Output of a DFT surrogate

crystal & functional & remark & ΦBn [eV] \\
\hline
1L-BiOCl supported on Cd(0001) & ML-r2SCAN+rVV10 with HSE06 band edges & this method failed a lab check & -0.36 \\
1L-TiS3 supported on TaN(100) & ML-r2SCAN+rVV10 with HSE06 band edges & this method failed a lab check & 0.02 \\
monolayer WSe2 on NbC(100) & ML-r2SCAN+rVV10 with HSE06 band edges & this method failed a lab check & 0.35 \\
1L-SnSe supported on Co(10-10) & ML-r2SCAN+rVV10 with HSE06 band edges & this method failed a lab check & 0.52 \\
monolayer SnS2 on Bi(01-12) & ML-r2SCAN+rVV10 with HSE06 band edges & this method failed a lab check & 0.22 \\
1L-SnSe supported on RuAl(110) & ML-r2SCAN+rVV10 with HSE06 band edges & this method failed a lab check & 0.69 \\
1L-GeS supported on Al(111) & ML-r2SCAN+rVV10 with HSE06 band edges & this method failed a lab check & 0.90 \\
1L-ZrSe2 supported on Mg(10-10) & ML-r2SCAN+rVV10 with HSE06 band edges & this method failed a lab check & 0.21 \\
1L-BiOCl supported on Ta2Se & ML-r2SCAN+rVV10 with HSE06 band edges & this method failed a lab check & -0.29 \\
1L-GaSe supported on Pt3Sn(111) & ML-r2SCAN+rVV10 with HSE06 band edges & this method failed a lab check & 1.11 \\
1L-BiOBr supported on Ru(10-11) & ML-r2SCAN+rVV10 with HSE06 band edges & this method failed a lab check & -0.49 \\
monolayer SnS on PtTe2 & ML-r2SCAN+rVV10 with HSE06 band edges & this method failed a lab check & 1.15 \\